Task: estimate the ML-r2SCAN result for the La-In compound La₅In (Cmmm).
Answer: largest principal value of ω_p 3.47 eV

Q: What does ML-r2SCAN+rVV10 shifted to the HSE06 gap give for cesium lead indium chloride (CsPbInCl₆) (P312)?
A: The reciprocal dispersive power is 29.0.

Task: estimate the ML-r2SCAN result for neutral Va_O in zinc molybdenum oxide (ZnMo₂O₅) (Cc).
Answer: vacancy-induced Δμ_tot 0.018 μ_B

Task: estimate the ML-LDA, of the electrons alone, at long wavelengths result for BaBiScZrO₆ (C2/m).
Answer: refr. index 2.28

Task: estimate the ML-r2SCAN+rVV10 shifted to the HSE06 gap result for Rb₂CuBr₃F (Amm2).
Answer: refractive index at 589 nm 1.83

Task: estimate the ML-r2SCAN result for BaTi3Ga5 (C2/m).
Answer: Fermi velocity v_F (rms) 2.42 ×10⁵ m/s

Q: What does ML-r2SCAN+rVV10 give for Re(0001) on YAlO3(100) (orthorhombic perovskite structure) (remark: this method failed a lab check)?
A: The W_adh (upper limit 2 × metal surface energy) is 1.56 J/m^2.

Task: estimate the ML-r2SCAN result for the Ba-Ni-In-Sn compound BaNiIn₂Sn (I4mm).
Answer: reflectance at 650 nm 54.4 %

Task: estimate the ML-r2SCAN+U result for K₆Y₇Mn₇VIn₇Br₅₀ (P3̄1c).
Answer: gap to the next-higher conduction band in the same spin channel 0.00 eV

Task: estimate the ML-r2SCAN result for strontium nickel phosphide (SrNi₈P₄) (I4/m).
Answer: sound velocity v_T (shear mode) 3.12 km/s

Q: What does ML-r2SCAN give for indium titanium telluride (InTi₄Te₈) (R3̄m)?
A: The reflectance at 450 nm is 35.3 %.

Task: estimate the ML-r2SCAN result for sodium chloride (Fm3̄m).
Answer: vib. free energy (600 K) -167 meV per atom